Learned estimates of DFT results (not first-principles results).

ML-r²SCAN+rVV10 predicts that an Ag (111) coating on BeAl₂O₄ (101) (remark: this method failed a lab check) has a work of separation W_sep of 0.80 J/m^2.
ML-r²SCAN+rVV10 gives an Ag (111) coating on Zr-terminated ZrB₂ (0001) (remark: this method failed a lab check) a work of separation W_sep of 3.23 J/m^2.
ML-r²SCAN+rVV10 gives a Ca (111) coating on Mo-terminated Mo₃Si (110) (remark: this method failed a lab check) a work of separation W_sep of 2.36 J/m^2.
ML-r²SCAN+rVV10 gives a Pb (111) coating on CuAlO₂ (011̄2) (remark: this method failed a lab check) a work of separation W_sep of 0.56 J/m^2.
ML-r²SCAN+rVV10 predicts that a Pt (111) coating on ZrC (110) (remark: this method failed a lab check) has a work of separation W_sep of 4.75 J/m^2.
ML-r²SCAN+rVV10 predicts that a K (110) coating on Zr-terminated CaZrO₃ (010) (remark: this method failed a lab check) has a work of separation W_sep of 0.59 J/m^2.
ML-r²SCAN+rVV10 gives a Pb (001) coating on α-cristobalite-type SiO₂ (001) (remark: this method failed a lab check) a work of separation W_sep of 0.98 J/m^2.
ML-r²SCAN+rVV10 predicts that an Ir (111) coating on CaF₂ (110) (remark: this method failed a lab check) has a work of separation W_sep of 0.56 J/m^2.
ML-r²SCAN+rVV10 predicts that a Re (0001) coating on Ti-terminated Ti₅Si₃ (0001) (remark: this method failed a lab check) has a work of separation W_sep of 4.13 J/m^2.
ML-r²SCAN+rVV10 predicts that a Pd (111) coating on C49-type TiSi₂ (010) (remark: this method failed a lab check) has a work of separation W_sep of 4.34 J/m^2.
ML-r²SCAN+rVV10 gives a Ba (110) coating on CeO₂ (111) (remark: this method failed a lab check) a work of separation W_sep of 1.63 J/m^2.
ML-r²SCAN+rVV10 gives a Na (110) coating on MoSi₂ (101) (remark: this method failed a lab check) a work of separation W_sep of 1.51 J/m^2.
ML-r²SCAN+rVV10 predicts that Cu3Au(111) on TiSi2(111) (C54 structure) (remark: this method failed a lab check) has a work of separation W_sep of 2.50 J/m^2.
ML-r²SCAN+rVV10 predicts that a Rh (111) coating on ZrC (110) (remark: this method failed a lab check) has a work of separation W_sep of 4.88 J/m^2.
ML-r²SCAN+rVV10 predicts that a Zn (0001) coating on LaOBr (001) (remark: this method failed a lab check) has a work of separation W_sep of 0.28 J/m^2.
ML-r²SCAN+rVV10 gives an Al₃Sc (111) coating on TeO₂ (100) (remark: this method failed a lab check) a work of separation W_sep of 3.17 J/m^2.
ML-r²SCAN+rVV10 predicts that a NiAl (110) coating on corundum-type In₂O₃ (0001) (remark: this method failed a lab check) has a work of separation W_sep of 1.55 J/m^2.
ML-r²SCAN+rVV10 predicts that a Sr (001) coating on corundum-type Al₂O₃ (0001) (remark: this method failed a lab check) has a work of separation W_sep of 1.48 J/m^2.
ML-r²SCAN+rVV10 gives an Ag (111) coating on MoC (101̄1) (remark: this method failed a lab check) a work of separation W_sep of 2.33 J/m^2.
ML-r²SCAN+rVV10 gives a Cr (110) coating on LaInO₃ (100) (remark: this method failed a lab check) a work of separation W_sep of 2.91 J/m^2.
ML-r²SCAN+rVV10 gives an Ir (001) coating on YSi (111) (remark: this method failed a lab check) a work of separation W_sep of 4.53 J/m^2.
ML-r²SCAN+rVV10 predicts that a Zr (0001) coating on Pt₂Si (101) (remark: this method failed a lab check) has a work of separation W_sep of 4.09 J/m^2.
ML-r²SCAN+rVV10 predicts that a CuPd (110) coating on ScN (001) (remark: this method failed a lab check) has a work of separation W_sep of 1.93 J/m^2.
ML-r²SCAN+rVV10 predicts that a Cu₃Au (111) coating on Mo₂C (101) (remark: this method failed a lab check) has a work of separation W_sep of 3.12 J/m^2.
ML-r²SCAN+rVV10 predicts that Al(111) on NiGe(111) (MnP structure) (remark: this method failed a lab check) has a work of separation W_sep of 2.19 J/m^2.
ML-r²SCAN+rVV10 predicts that a Ru (0001) coating on ThO₂ (110) (remark: this method failed a lab check) has a work of separation W_sep of 1.21 J/m^2.
ML-r²SCAN+rVV10 predicts that a Pt₃Sn (111) coating on Si-terminated V₃Si (111) (remark: this method failed a lab check) has a work of separation W_sep of 3.87 J/m^2.
ML-r²SCAN+rVV10 gives a Nb (110) coating on MoSi-terminated Mo₅Si₃ (110) (remark: this method failed a lab check) a work of separation W_sep of 4.55 J/m^2.
ML-r²SCAN+rVV10 predicts that CuZn(110) on Mo2C(101) (ζ-Fe2N structure) (remark: this method failed a lab check) has a work of separation W_sep of 3.09 J/m^2.
ML-r²SCAN+rVV10 predicts that a Ru (0001) coating on AlF₃ (011̄2) (remark: this method failed a lab check) has a work of separation W_sep of 0.53 J/m^2.
ML-r²SCAN+rVV10 gives a Pb (001) coating on MoO₂ (010) (remark: this method failed a lab check) a work of separation W_sep of 0.52 J/m^2.
ML-r²SCAN+rVV10 gives Na(110) on Li2SiO3(100) (lithium metasilicate structure) (remark: this method failed a lab check) a work of separation W_sep of 0.26 J/m^2.